GaN channel with an a-B₂Hf₂O₇ dielectric by ML-r2SCAN with hybrid band edges (remark: a learned potential made the glass; this method failed a lab check) => conduction-edge offset (barrier for electrons) 2.8 eV
amorphous Dy0.9Ga0.1O1.5 on GaN by ML-r2SCAN with hybrid band edges (remark: a learned potential made the glass; this method failed a lab check; 4f levels left out) => conduction-edge offset (barrier for electrons) 1.2 eV
ML WS₂ channel with an a-Zr₀.₉La₀.₁O₁.₉₅ dielectric by ML-r2SCAN with hybrid band edges (remark: a learned potential made the glass; this method failed a lab check) => conduction-edge offset (barrier for electrons) 1.8 eV
Si channel with an a-La₀.₇Si₀.₃O₁.₆₅ dielectric by ML-r2SCAN with hybrid band edges (remark: a learned potential made the glass; this method failed a lab check) => conduction-edge offset (barrier for electrons) 2.3 eV
Ga₂AsP channel with an a-CaO dielectric by ML-r2SCAN with hybrid band edges (remark: a learned potential made the glass; this method failed a lab check) => conduction-edge offset (barrier for electrons) 0.9 eV
Si channel with an a-B₀.₆Mg₀.₄O₁.₃ dielectric by ML-r2SCAN with hybrid band edges (remark: a learned potential made the glass; this method failed a lab check) => conduction-edge offset (barrier for electrons) 2.6 eV
amorphous Y0.8Er0.2O1.5 on SiGe3 by ML-r2SCAN with hybrid band edges (remark: a learned potential made the glass; this method failed a lab check; 4f levels left out) => conduction-edge offset (barrier for electrons) 2.2 eV
4H-SiC channel with an a-La₀.₆Sc₀.₄O₁.₀₉N₀.₂₇ dielectric by ML-r2SCAN with hybrid band edges (remark: a learned potential made the glass; this method failed a lab check) => conduction-edge offset (barrier for electrons) 0.0 eV
4H-SiC channel with an a-Ca₀.₈Nb₀.₂O₁.₃ dielectric by ML-r2SCAN with hybrid band edges (remark: a learned potential made the glass; this method failed a lab check) => conduction-edge offset (barrier for electrons) -0.5 eV
ML WS₂ channel with an a-N₀.₆Sc₀.₄O₂.₁ dielectric by ML-r2SCAN with hybrid band edges (remark: a learned potential made the glass; this method failed a lab check) => conduction-edge offset (barrier for electrons) 1.1 eV
InAs channel with an a-Al₀.₉Ga₀.₁O₁.₅ dielectric by ML-r2SCAN with hybrid band edges (remark: a learned potential made the glass; this method failed a lab check) => conduction-edge offset (barrier for electrons) 3.2 eV
4H-SiC channel with an a-Sc₀.₆Al₀.₄O₁.₂₉N₀.₁₄ dielectric by ML-r2SCAN with hybrid band edges (remark: a learned potential made the glass; this method failed a lab check) => conduction-edge offset (barrier for electrons) 0.8 eV
amorphous Y2O3 on monolayer WS2 by ML-r2SCAN with hybrid band edges (remark: a learned potential made the glass; this method failed a lab check) => conduction-edge offset (barrier for electrons) 3.1 eV
ML MoS₂ channel with an a-Ti₀.₉Si₀.₁O₁.₅₅ dielectric by ML-r2SCAN with hybrid band edges (remark: a learned potential made the glass; this method failed a lab check) => conduction-edge offset (barrier for electrons) 0.7 eV
GaN channel with an a-Nd₀.₇Y₀.₃O₁.₂₉N₀.₁₄ dielectric by ML-r2SCAN with hybrid band edges (remark: a learned potential made the glass; this method failed a lab check; 4f levels left out) => conduction-edge offset (barrier for electrons) 1.1 eV
InP channel with an a-Si₂La₂O₇ dielectric by ML-r2SCAN with hybrid band edges (remark: a learned potential made the glass; this method failed a lab check) => conduction-edge offset (barrier for electrons) 3.4 eV
GaN channel with an a-Ca₂Nb₂O₇ dielectric by ML-r2SCAN with hybrid band edges (remark: a learned potential made the glass; this method failed a lab check) => conduction-edge offset (barrier for electrons) 1.4 eV
ML WS₂ channel with an a-Sr₀.₇Ti₀.₃O₁.₃ dielectric by ML-r2SCAN with hybrid band edges (remark: a learned potential made the glass; this method failed a lab check) => conduction-edge offset (barrier for electrons) 3.2 eV
amorphous ScLuO3 on GaN by ML-r2SCAN with hybrid band edges (remark: a learned potential made the glass; this method failed a lab check) => conduction-edge offset (barrier for electrons) 1.6 eV
InGaP₂ channel with an a-Sm₀.₆Y₀.₄O₁.₂₉N₀.₁₄ dielectric by ML-r2SCAN with hybrid band edges (remark: a learned potential made the glass; this method failed a lab check; 4f levels left out) => conduction-edge offset (barrier for electrons) 1.5 eV
InP channel with an a-Sr₀.₈Si₀.₂S₁.₂ dielectric by ML-r2SCAN with hybrid band edges (remark: a learned potential made the glass; this method failed a lab check) => conduction-edge offset (barrier for electrons) 2.1 eV
ML MoSe₂ channel with an a-Zr₀.₆Sr₀.₄O₀.₉₇N₀.₄₂ dielectric by ML-r2SCAN with hybrid band edges (remark: a learned potential made the glass; this method failed a lab check) => conduction-edge offset (barrier for electrons) 2.4 eV
4H-SiC channel with an a-In₀.₈Y₀.₂O₁.₀₉N₀.₂₇ dielectric by ML-r2SCAN with hybrid band edges (remark: a learned potential made the glass; this method failed a lab check) => conduction-edge offset (barrier for electrons) -1.8 eV
amorphous Y1O0.91N0.39 on 4H-SiC by ML-r2SCAN with hybrid band edges (remark: a learned potential made the glass; this method failed a lab check) => conduction-edge offset (barrier for electrons) -0.4 eV
3C-SiC channel with an a-Si₀.₆Al₀.₄O₁.₈ dielectric by ML-r2SCAN with hybrid band edges (remark: a learned potential made the glass; this method failed a lab check) => conduction-edge offset (barrier for electrons) 3.3 eV
Ga₂AsSb channel with an a-Ta₀.₈Zr₀.₂O₂.₄ dielectric by ML-r2SCAN with hybrid band edges (remark: a learned potential made the glass; this method failed a lab check) => conduction-edge offset (barrier for electrons) 1.6 eV
ML WS₂ channel with an a-Ti₀.₆Ge₀.₄O₂ dielectric by ML-r2SCAN with hybrid band edges (remark: a learned potential made the glass; this method failed a lab check) => conduction-edge offset (barrier for electrons) 0.5 eV
GaN channel with an a-Hf₀.₆Ge₀.₄O₂ dielectric by ML-r2SCAN with hybrid band edges (remark: a learned potential made the glass; this method failed a lab check) => conduction-edge offset (barrier for electrons) 1.7 eV
GaN channel with an a-Ti₀.₈La₀.₂O₁.₃₈N₀.₃₅ dielectric by ML-r2SCAN with hybrid band edges (remark: a learned potential made the glass; this method failed a lab check) => conduction-edge offset (barrier for electrons) 0.5 eV
AlGaAs₂ channel with an a-B₀.₆Hf₀.₄O₁.₇ dielectric by ML-r2SCAN with hybrid band edges (remark: a learned potential made the glass; this method failed a lab check) => conduction-edge offset (barrier for electrons) 2.0 eV
amorphous Ga0.6Zr0.4O1.7 on SiGe3 by ML-r2SCAN with hybrid band edges (remark: a learned potential made the glass; this method failed a lab check) => conduction-edge offset (barrier for electrons) 1.1 eV
InGaAs₂ channel with an a-Si₀.₈Sc₀.₂O₁.₉ dielectric by ML-r2SCAN with hybrid band edges (remark: a learned potential made the glass; this method failed a lab check) => conduction-edge offset (barrier for electrons) 4.4 eV